SrTcRuO5 (space group C2), (10-1) surface by ML-r2SCAN => IP 4.39 eV